# Values estimated by a neural network for known or invented materials (not calculations)

ML-r2SCAN+rVV10 run on (001)-oriented AgIn5S8 surface (space group #111) finished: valence band maximum below the vacuum level = 6.1 eV
ML-r2SCAN+rVV10 run on (101)-oriented CsScO2 surface (space group #122) finished: valence band maximum below the vacuum level = 3.3 eV
ML-r2SCAN+U+rVV10 run on (10-11)-oriented MnZr2Br6 surface (space group #164) finished: valence band maximum below the vacuum level = 4.6 eV
ML-r²SCAN run on (11-2)-oriented BaBe4Si2N6 surface (space group #12) finished: valence band maximum below the vacuum level = 4.1 eV
ML-r²SCAN run on SrSnIr2O6 (space group R-3), (0001) surface finished: valence band maximum below the vacuum level = 1.7 eV
ML-r²SCAN run on Cs2La3Te3H2F7 (space group P63/mmc), (10-10) surface finished: valence band maximum below the vacuum level = 3.7 eV
ML-r2SCAN+rVV10 run on NaRbGdLuO4 (space group P2/m), (001) surface finished: valence band maximum below the vacuum level = 1.9 eV
ML-r2SCAN+rVV10 run on Ba2MgH6 (space group P-3m1), (01-16) surface finished: valence band maximum below the vacuum level = 5.0 eV
ML-r2SCAN+rVV10 run on (011)-oriented KAg2Cl3 surface (space group #71) finished: valence band maximum below the vacuum level = 5.6 eV
ML-r²SCAN run on RaBe3O4 (space group P-62c), (10-11) surface finished: valence band maximum below the vacuum level = 4.2 eV
ML-r2SCAN+rVV10 run on (201)-oriented AgCuSnSe2 surface (space group #62) finished: valence band maximum below the vacuum level = 4.7 eV
ML-r²SCAN run on (100)-oriented SbAsSeS2 surface (space group #4) finished: valence band maximum below the vacuum level = 5.8 eV
ML-r²SCAN run on (10-11)-oriented Cr2(SeO3)3 surface (space group #176) finished: valence band maximum below the vacuum level = 6.0 eV
ML-r²SCAN run on (10-1)-oriented Ta12MoO33 surface (space group #5) finished: valence band maximum below the vacuum level = 6.3 eV
ML-r²SCAN run on (001)-oriented Cu2MgSiSeS3 surface (space group #2) finished: valence band maximum below the vacuum level = 5.2 eV
ML-r2SCAN+rVV10 run on (13-3)-oriented KNa3Ga4Te8 surface (space group #9) finished: valence band maximum below the vacuum level = 5.0 eV
ML-r2SCAN+U+rVV10 run on (100)-oriented MnGe2H3PO6·2H2O surface (space group #14) finished: valence band maximum below the vacuum level = 5.8 eV
ML-r2SCAN+U run on (100)-oriented K2Hf10C7O29 surface (space group #33) finished: valence band maximum below the vacuum level = 5.4 eV
ML-r2SCAN+rVV10 run on (01-18)-oriented LiNdSe2 surface (space group #166) (remark: 4f levels left out) finished: valence band maximum below the vacuum level = 5.2 eV
ML-r²SCAN run on (111)-oriented Ag2SO4 surface (space group #70) finished: valence band maximum below the vacuum level = 5.7 eV
ML-r²SCAN run on (110)-oriented MnTiN2 surface (space group #122) finished: valence band maximum below the vacuum level = 3.6 eV
ML-r²SCAN run on NaAl2VN4 (space group I-42m), (110) surface finished: valence band maximum below the vacuum level = 4.7 eV
ML-r2SCAN+rVV10 run on (20-1)-oriented MgIn2Si3MoN8 surface (space group #4) finished: valence band maximum below the vacuum level = 4.3 eV
ML-r²SCAN run on Lu4Si9O3N14 (space group Cm), (010) surface finished: valence band maximum below the vacuum level = 4.7 eV